Rough figures, taken from calculations and perturbed at random

| crystal | case | theory | remark | transition level above valence band (+6/+3) [eV] |
|---|---|---|---|---|
| Hf0.5Zr0.5O2 in hafnia's polar orthorhombic form, with Hf and Zr in alternate (001) planes | single O vacancy adjacent to the C_O substitutional defect | approximate HSE06 | the host may rearrange around C_O–v_O(+6); C_O–v_O(+6) may not be converged | 2.57 |